Estimated by a model fitted to DFT

Ca(001) on NbN(110) (rock salt structure) by ML-predicted r²SCAN+rVV10 (remark: this method has passed no lab check, and failed one on pairs that react) → separation work 2.8 J/m^2
NbAs(001) [I41md] on top of TiNiSn(110) [F-43m] by ML-predicted r²SCAN+rVV10 (remark: this method failed a lab check: work of separation) → ideal work of separation (W_sep) 3.6 J/m^2